Estimates, from a fitted model

For each compound: ML-estimated atomic volume [Å³]; ML-estimated melting temperature T_m [K]
LiZnAs5S10: 23 693
In2B: 18.6 786
Li2VGe2O8: 11.9 1124
Ru-W compound Ru₃W: 14.1 2465
neodymium tantalum selenide (NdTaSe₄): 25 1584
Ba₃Pr₂B₄O₁₂: 13.9 1652
tetragonal praseodymium silicide (Pr₃Si₂) (I4/mcm): 27 1647
Ni-Rh compound Ni₀.₀₆Rh₀.₉₄: 13.7 1962
SrZnGeS₄: 24 1311
PrSbF₈: 15.3 833
cadmium potassium neodymium telluride (CdKNdTe₃): 35 1253
Ge₃Nb₂MgO₉: 13.8 1291
Rb2Ge3As3: 29 914
NaCo₂P₃O₁₀: 11.5 1230
SbO: 18.1 1057
La₃.₉₂Ce₀.₀₈C₂Br₅: 28 1296